Surrogate-model predictions for materials that may not exist:

[ML-r2SCAN+rVV10] ordered Sr3Si0.25Ge0.75Te2 (space group Pmm2): heat of formation = -1.53 eV per atom
[ML-DFT-r2SCAN] O7Sc2Ti2 (space group C2/c), (11-1) surface plane: adsorption energy E_ads of F at the r2SCAN level = 0.77 eV
[ML-r2SCAN+rVV10] Ag (001) on a layered boron nitride-type BN (0001) substrate (remark: this method failed a lab check): ideal work of separation = 0.43 J/m^2
[ML-DFT-HSE06] BaNb3NiO10Ti (space group P1): electronic part of the relative permittivity (ε_el) = 5.91
[ML-G0W0 with spin-orbit coupling] H4Na2Pd (space group I4/mmm): estimated band-gap energy = 4.34 eV
[ML-DFT-r2SCAN] Co3S8Sb6 (space group Imm2): plasma energy ħω_p = 1.48 eV
[ML-r2SCAN+rVV10] Br4K2RbTl (space group P2/m): average electron effective mass = 0.61 m_e
[ML-r2SCAN+rVV10] cubic Y2O3 (110)/rhombohedral AlF3 (10-14) stack (remark: this method failed a lab check): ideal work of separation = 1.75 J/m^2
[ML-r2SCAN+rVV10] Im-3m V(110) on P-3m1 SrZn2As2(0001) (remark: this method failed a lab check): ideal work of separation = 2.60 J/m^2
[ML-r2SCAN+rVV10] Ba2ScBi2 (space group Ibam), (110) surface: surface energy per unit area = 0.55 J/m^2
[ML-DFT-r2SCAN] Ag2PbSe2 (space group P-3m1), (11-20) surface plane: VBM depth below vacuum = 5.02 eV
[ML-DFT-r2SCAN] B2CSrTe2 (space group I4/mmm), pair of B_Te and Te_B antisite defects, charge: 0: E_f (close antisite pair) = 4.76 eV